# A fitted model's guesses for possibly hypothetical materials (not calculations)

## cobalt oxyhydroxide (CoO(OH)) [Pmn2_1, No. 31]
ML-r2SCAN + SOC results
spin splitting of the conduction band: 0.0 meV

## potassium tetratitanate (K2Ti4O9) [P-3c1, No. 165]
ML-r2SCAN + SOC results
spin splitting of the conduction band: 0.0 meV

## KRbBi2O4 [C2, No. 5]
ML-r2SCAN + SOC results
spin splitting of the conduction band: 42.6 meV

## Cd2Si3Se8 [C2/c, No. 15]
ML-r2SCAN + SOC results
spin splitting of the conduction band: 0.0 meV

## Na2TlGdBr6 [R3, No. 146]
ML-r2SCAN + SOC results
spin splitting of the conduction band: 33.7 meV

## KSr2YCl8 [P-1, No. 2]
ML-r2SCAN + SOC results
spin splitting of the conduction band: 0.0 meV

## RbMgSbAs2 [P-6m2, No. 187]
ML-r2SCAN + SOC results
spin splitting of the conduction band: 0.7 meV

## Ca4BiI5 [C2/m, No. 12]
ML-r2SCAN + SOC results
spin splitting of the conduction band: 0.0 meV

## Fr2ZnTiS4 [Fddd, No. 70]
ML-r2SCAN + SOC results
spin splitting of the conduction band: 0.0 meV

## NbTe4Au3Se6 [P2_1, No. 4]
ML-r2SCAN + SOC results
spin splitting of the conduction band: 12.8 meV

## C7Mn4OF2 [P2_1, No. 4]
ML-r2SCAN + SOC results
spin splitting of the conduction band: 0.1 meV

## NaAl(SeO4)2 [C2/m, No. 12]
ML-r2SCAN + SOC results
spin splitting of the conduction band: 0.0 meV

## CsAg2ScCl6 [R3, No. 146]
ML-r2SCAN + SOC results
spin splitting of the conduction band: 0.6 meV

## C9H8BrIOSe [P2_1, No. 4]
ML-r2SCAN + SOC results
spin splitting of the conduction band: 1.4 meV

## GaSeF [Pcca, No. 54]
ML-r2SCAN + SOC results
spin splitting of the conduction band: 0.0 meV

## BaZn4SiTe3Se4 [P42mc]
ML-r2SCAN + SOC results
spin splitting of the conduction band: 0.1 meV

## silver yttrium molybdate (YAgMo2O8) [C2/m, No. 12]
ML-r2SCAN + SOC results
spin splitting of the conduction band: 0.0 meV

## AgH [Aem2]
ML-r2SCAN + SOC results
spin splitting of the conduction band: 0.6 meV

## cesium trifluoromethoxide (CsCOF3) [P2_1/c, No. 14]
ML-r2SCAN + SOC results
spin splitting of the conduction band: 0.0 meV

## HfOF2 [Pca21]
ML-r2SCAN + SOC results
spin splitting of the conduction band: 40.0 meV

## Rb2Al2O(PO4)2 [P-1, No. 2]
ML-r2SCAN + SOC results
spin splitting of the conduction band: 0.0 meV

## Cs3TaTeSe3 [R3m]
ML-r2SCAN + SOC results
spin splitting of the conduction band: 0.2 meV

## NaInOSe [P4/nmm, No. 129]
ML-r2SCAN + SOC results
spin splitting of the conduction band: 0.0 meV

## KGeB3 [Pmc2_1, No. 26]
ML-r2SCAN + SOC results
spin splitting of the conduction band: 0.0 meV